Estimates, from a fitted model

For each compound: ML-estimated index n; ML-estimated Debye temperature [K]; ML-estimated incompressibility [GPa]
Rb<sub>2</sub>Mg<sub>2</sub>Mo<sub>3</sub>O<sub>12</sub>: 1.71 290 32.2
SrNa<sub>2</sub>Se<sub>2</sub>O<sub>8</sub>: 1.60 330 43.1
K<sub>6</sub>Se<sub>2</sub>ClO<sub>8</sub>F: 1.49 250 26.1
SrBr<sub>2</sub>H<sub>4</sub>O<sub>2</sub> (C2/c): 1.70 240 26.2
TlCl<sub>3</sub>: 1.88 120 12.9
VPH<sub>4</sub>O<sub>3</sub> (Pbcm): 1.83 420 35.5
N<sub>2</sub>H<sub>8</sub>PtBr<sub>6</sub>: 1.98 170 14.1
Cd<sub>3</sub>In<sub>2</sub>S<sub>2</sub>Br<sub>8</sub> (C2/m): 2.07 150 23.2
NaBr<sub>0.46</sub>Cl<sub>0.54</sub>O<sub>3</sub>: 1.55 300 27.2
Cu<sub>3</sub>Pd<sub>0.02</sub>N<sub>0.98</sub>C<sub>0.02</sub>: 3.42 320 115
MoLiNaO<sub>4</sub>: 1.72 410 50
TaRbSi<sub>3</sub>O<sub>9</sub> (P-6c2): 1.65 460 81
Lu<sub>2</sub>SrKF<sub>9</sub>: 1.46 320 71
ZnH<sub>2</sub>CBrO<sub>3</sub>: 1.68 280 24.9
K<sub>2</sub>SCl<sub>6</sub>: 1.95 200 17.1
Pt<sub>6</sub>Mg<sub>2</sub>Sr<sub>3</sub>Se<sub>17</sub>: 3.59 200 47.4
Cu<sub>2</sub>O<sub>0.94</sub>N<sub>0.06</sub>: 2.81 180 112
LiClO<sub>3</sub>: 1.56 350 27.4
NaAlH2SiO5: 1.54 560 58
Zn3Gd2Si3O12: 1.78 440 117
ZnNa<sub>6</sub>S<sub>4</sub>O<sub>16</sub>: 1.51 400 42.1
Sm0.1Eu0.9Ag0.95TeF: 2.63 190 53
Ti<sub>2</sub>Na<sub>2</sub>O<sub>5</sub>: 1.89 520 85
BaCa5O6: 1.86 530 104
Cs<sub>0.99</sub>Tl<sub>0.01</sub>IBr<sub>2</sub>: 1.88 100 8.8
N<sub>2</sub>Rb<sub>12</sub>CuF<sub>4</sub>O<sub>2</sub> (P4<sub>2</sub>/mnm): 1.72 180 23.6
BaK<sub>3</sub>PCO<sub>7</sub>: 1.58 300 41.9
K<sub>2</sub>Ni<sub>2</sub>Se<sub>3</sub>Te<sub>12</sub> (P2<sub>1</sub>3): 3.84 150 23.9
Rb2Co2Se3O12: 1.68 290 35.5
BaSn2Te5: 3.64 150 22.2
WInDy<sub>3</sub>O<sub>9</sub>: 2.12 400 164
Sr<sub>2</sub>Cs<sub>2</sub>S<sub>3</sub>O<sub>12</sub>: 1.56 260 31.2